Values estimated by a neural network for real and hypothetical materials (not first-principles results)

With ML-r2SCAN+rVV10, we obtain for CsTe3I (Pmna) a m*_DOS (electrons) of 1.1 m_e.

Calculations on LiPtAsS2 (P21) with ML-r2SCAN yield a m*_DOS (electrons) of 1.1 m_e.

With ML-r2SCAN+rVV10, we obtain for Y3AlTl4Po8 (P-3m1) a m*_DOS (electrons) of 0.8 m_e.

Calculations on Ag6H5F (C2/m) with ML-r2SCAN yield a m*_DOS (electrons) of 0.5 m_e.

With ML-r2SCAN+U, we obtain for Li2Ca9V6NiB2O27 (C2/c) a m*_DOS (electrons) of 5 m_e.

Calculations on CuZrO3 (P21/c) with ML-r2SCAN yield a m*_DOS (electrons) of 8 m_e.

With ML-r2SCAN, we obtain for SrHo2(SeO3)4 (P-1) a m*_DOS (electrons) of 5 m_e.

Calculations on TmPS4 (I41/acd) with ML-r2SCAN yield a m*_DOS (electrons) of 3 m_e.

Calculations on BaLu2NpF8 (Pmmm) with ML-r2SCAN yield a m*_DOS (electrons) of 13 m_e.

Calculations on C10H10ClAsO4 (P21/m) with ML-r2SCAN+rVV10 yield a m*_DOS (electrons) of 6 m_e.

Calculations on Sr4Mg2O7 (P21/c) with ML-r2SCAN yield a m*_DOS (electrons) of 1.2 m_e.

With ML-r2SCAN, we obtain for KFe2Sn2Se3S3 (P1) a m*_DOS (electrons) of 5 m_e.

Calculations on BaSe2 (R-3m) with ML-r2SCAN+U+rVV10 yield a m*_DOS (electrons) of 1.1 m_e.

Calculations on MgGaRhO4 (P-1) with ML-r2SCAN+U yield a m*_DOS (electrons) of 1.2 m_e.

Calculations on Sr4BiAsI2 (P2/m) with ML-r2SCAN+rVV10 yield a m*_DOS (electrons) of 0.7 m_e.

With ML-r2SCAN+rVV10, we obtain for Hf3Mg2Ti2W9Cl42 (P21/c) a m*_DOS (electrons) of 11 m_e.